crystal & symmetry & system & theory & workfunction [eV] \\
\hline
(101̄4) FeMoN₂ surface & P6₃/mmc & - & ML-r²SCAN & 4.10 \\
(21̄1̄2) Zr₃C surface & P3̄1m & - & ML-r²SCAN & 3.39 \\
(111) Hf₃Ge surface & P4₂/n & - & ML-r²SCAN & 3.73 \\
(110) Mo₂In₅ surface & P4/mbm & - & ML-r²SCAN+rVV10 & 4.22 \\
Nb15Zn3Sb2 & R-3 & (10-14) surface & ML-r²SCAN & 3.80 \\
(101̄5) Fe₂CuSn₃ surface & P6̄m2 & - & ML-r²SCAN & 4.35 \\
ErHg2 & P6/mmm & (10-12) surface & ML-r²SCAN & 3.60 \\
Mn3Cu6Sn5 & Immm & (031) surface & ML-r²SCAN+rVV10 & 4.46 \\